Rough figures, taken from calculations and perturbed at random

alpha-Al₂O₃, La_Al-Ca_Al; approximate DFT-HSE06; pairing energy for neutral defects (positive = bound) 0.51 eV
monoclinic ZrO2 in P21/c, Nb on Zr's site next to a vacancy of O; approximate DFT-HSE06; pairing energy for (Nb_Zr–V_O)′′ formed from Nb_Zr′ + V_O′ (positive = bound) 0.54 eV
HfO2 in Pca21, interstitial H next to interstitial O; approximate DFT-HSE06; pairing energy for (Hᵢ–Oᵢ)• formed from Hᵢ• + Oᵢ× (positive = bound) -0.28 eV
4H-SiC, O_C-Al_Si; approximate DFT-HSE06; pairing energy for (Al_Si–O_C)• formed from Al_Si′ + O_C•• (positive = bound) 1.74 eV